Estimates, from a fitted model

Columns: ML-estimated band gap [electronvolts]; ML-estimated thermal conductivity [W/m·K]; ML-estimated indentation hardness [gigapascals]
ZnCu2O3 | 1.4, 4.94, 4.48
NiN2 | 1.5, 31.9, 14.3
TaH2AgSb2S5 | 1.6, 0.69, 1.53
HfV0.02Ti0.98O4 | 3.5, 3.37, 9.3
CuO2CeNdS2 | 1.7, 2.28, 4.95
La2.95Y0.05AgSnSe7 (P63) | 1.8, 0.69, 3.21
Al3Se4Cl | 3.3, 1.86, 1.81
Si0.2Ge0.8PbO3 | 3.7, 1.40, 4.64
Ag0.16Na1.84Se | 2.3, 1.49, 0.87
Mg0.11Mn0.89SnO2 | 2.1, 2.13, 3.74
KNbTe2O7 | 3.7, 1.28, 3.42
BaEuAgTe3 | 1.3, 0.78, 1.31
Nd4Ge3S11.76Te0.24 | 2.4, 1.04, 3.14
RbCuAl2Te4 | 1.7, 1.09, 1.69
Si3Fe2 | 0.57, 10.6, 11.8
Cd0.7Mg0.4Ga1.8Pt0.1O4 | 3.6, 5.3, 9.0
K3Sc1.5Yb0.5Cl9 | 4.3, 1.10, 0.96
CoTa0.6V1.4O5.85N0.1 | 1.8, 2.26, 6.3
Zn(LaS2)2 (I-42d) | 2.7, 1.33, 3.08
Zn0.81Hg0.19Se | 1.6, 1.80, 1.36
Cs0.561Ba0.099CdO2 | 2.6, 1.13, 2.92
Ca2MgGe2S7 | 3.1, 1.26, 2.75
CsPbBr0.82Cl2.18 | 2.7, 0.375, 0.459
InScCu0.9Ni0.1O4 | 2.5, 5.3, 8.6